Values estimated by a neural network for possibly hypothetical materials (not simulated directly)

crystal; symmetry; theory; permittivity at 633 nm (ε1)
Y₈PSe₃S₃; R3̄m, no. 166; ML-r²SCAN; -4.8